Rough figures, taken from calculations and perturbed at random

formula; system; theory; migration energy (E_m) for three-dimensional transport [eV]
indium monophosphide (InP); migration of the Al interstitial, charge state +3; approximate HSE06; 1.69